According to ML-r2SCAN meta-GGA, the Rh impurity in Al at T = 400 K has a Gibbs free energy of grain boundary segregation of -0.52 eV.

At the ML-r2SCAN meta-GGA level, the Ba impurity in Ti at T = 700 K shows a Gibbs free energy of grain boundary segregation of -0.60 eV.

According to ML-r2SCAN meta-GGA, the Re impurity in Cu at T = 900 K has a Gibbs free energy of grain boundary segregation of -0.26 eV.

At the ML-r2SCAN meta-GGA level, the Ba impurity in Cu at T = 900 K shows a Gibbs free energy of grain boundary segregation of -2.25 eV.

At the ML-r2SCAN meta-GGA level, the Sc impurity in Cu at T = 550 K shows a Gibbs free energy of grain boundary segregation of -0.83 eV.

At the ML-r2SCAN meta-GGA level, the As impurity in Ni at T = 450 K shows a Gibbs free energy of grain boundary segregation of -0.66 eV.

At the ML-r2SCAN meta-GGA level, Na in Ti at 500 K shows a Gibbs free energy of grain boundary segregation of -0.28 eV.

According to ML-r2SCAN meta-GGA, P in Pd at 750 K has a Gibbs free energy of grain boundary segregation of -1.26 eV.

At the ML-r2SCAN meta-GGA level, the Ga impurity in Ir at T = 500 K shows a Gibbs free energy of grain boundary segregation of -0.44 eV.

According to ML-r2SCAN meta-GGA, the Cu impurity in Rh at T = 450 K has a Gibbs free energy of grain boundary segregation of -0.23 eV.

At the ML-r2SCAN meta-GGA level, the B impurity in Au at T = 550 K shows a Gibbs free energy of grain boundary segregation of -0.25 eV.

At the ML-r2SCAN meta-GGA level, Sn in Ru at 500 K shows a Gibbs free energy of grain boundary segregation of -0.70 eV.

According to ML-r2SCAN meta-GGA, the Re impurity in Cu at T = 700 K has a Gibbs free energy of grain boundary segregation of -0.26 eV.

According to ML-r2SCAN meta-GGA, the Au impurity in Cu at T = 800 K has a Gibbs free energy of grain boundary segregation of -0.32 eV.

According to ML-r2SCAN meta-GGA, the Cl impurity in Al at T = 750 K has a Gibbs free energy of grain boundary segregation of -1.40 eV.

According to ML-r2SCAN meta-GGA, the Zr impurity in Ti at T = 800 K has a Gibbs free energy of grain boundary segregation of -0.16 eV.

At the ML-r2SCAN meta-GGA level, the F impurity in Ni at T = 800 K shows a Gibbs free energy of grain boundary segregation of -1.42 eV.

At the ML-r2SCAN meta-GGA level, the Zr impurity in Rh at T = 700 K shows a Gibbs free energy of grain boundary segregation of -0.54 eV.

At the ML-r2SCAN meta-GGA level, the O impurity in Al at T = 700 K shows a Gibbs free energy of grain boundary segregation of -0.31 eV.

At the ML-r2SCAN meta-GGA level, the La impurity in Ag at T = 600 K shows a Gibbs free energy of grain boundary segregation of -0.93 eV.

According to ML-r2SCAN meta-GGA, B in Ti at 900 K has a Gibbs free energy of grain boundary segregation of -0.33 eV.

According to ML-r2SCAN meta-GGA, the Al impurity in Au at T = 450 K has a Gibbs free energy of grain boundary segregation of -0.28 eV.

According to ML-r2SCAN meta-GGA, Ca in an hcp Co matrix (T = 600 K) has a Gibbs free energy of grain boundary segregation of -1.37 eV.

At the ML-r2SCAN meta-GGA level, the Zn impurity in Pd at T = 400 K shows a Gibbs free energy of grain boundary segregation of -0.12 eV.